Machine-learning estimates, not calculations

Compound, Space group, Case, Functional, Remark, Result
α-Al2O3, -, Fe_Al-Mo_Al pair, ML-estimated HSE06, -, reaction energy gain for Fe_Al(-1) + Mo_Al(+1) → Fe_Al–Mo_Al(0) 0.9 eV
4H-SiC, -, Be_C substitutional defect in the first coordination shell of the Br-on-C substitution, ML-estimated HSE06, shallow levels aren't counted, 0/-1 level below the conduction band minimum 0.58 eV
bixbyite In2O3, Ia-3, nearest-neighbor pair of interstitial F and Ca replacing an In atom, ML-predicted HSE06, shallow levels aren't counted, -1/-2 level relative to the VBM 1.56 eV
zircon-type HfSiO4, -, complex of magnesium in place of one hafnium atom and tungsten substituting for hafnium, surrogate HSE06, -, association energy for Mg_Hf(0) + W_Hf(+2) → Mg_Hf–W_Hf(+2) 0.13 eV
wurtzite ZnO, -, nearest-neighbor pair of Mo replacing a Zn atom and Ba replacing a Zn atom, ML-HSE06, shallow levels aren't counted, (+2/+1) level measured from the valence band maximum 1.88 eV
Si3N4, P63/m, "interstitial As atoms with charge 0, β-phase", ML-estimated r2SCAN, -, long-range migration barrier 0.24 eV
hexagonal La2O3, -, Be_La-Co_i complex, ML-estimated HSE06, -, stabilization energy of the pair in Be_La(-1) + Co_i(0) → Be_La–Co_i(-1) 0.97 eV
AlN, -, "Ag_Al–V_Al pair, q = -5, wurtzite", surrogate HSE06, -, energy barrier for diffusion (excluding formation) 2.31 eV
ZnS, F-43m, "Li_Zn–V_Zn complex [-3], zinc-blende", ML-estimated HSE06, -, diffusion barrier 1.19 eV
zinc-blende InP, -, one Li atom in place of a host In atom directly beside the In vacancy, ML-HSE06, shallow levels aren't counted, -3/-4 ionization level above the VBM 1.3 eV
tetragonal SrTiO3, -, nearest-neighbour pair of Na substituting for Ti and a single Ni interstitial, ML-HSE06, shallow levels aren't counted, location of ε(+1/-1) above the valence band edge 1 eV
BN, F-43m, molybdenum substituting for boron paired with selenium at a nitrogen site, ML-HSE06, -, complex binding energy with E_F at the conduction band's bottom 2.29 eV
zinc-blende GaAs, F-43m, complex of Cu on the Ga site and Nb on the Ga site, ML-predicted HSE06, -, binding energy (attraction positive) for Cu_Ga(-1) + Nb_Ga(+1) → Cu_Ga–Nb_Ga(0) 1 eV
bulk 2H-WS2, -, complex of the Ti_W substitutional defect and the Re-on-W substitution at nearest-neighbour separation, estimated HSE06, -, binding energy (positive if they attract) (Fermi level at the valence band's top) 0.38 eV
LaAlO3, -, "As atom at an interstitial site, q = +1, rhombohedral", estimated r2SCAN, -, long-range migration barrier 1.19 eV
litharge-type SnO, -, 1NN complex of one As atom in place of a host Sn atom with N substituting for O, ML-predicted HSE06, -, binding energy (positive if they attract) (between neutral defects) 1.09 eV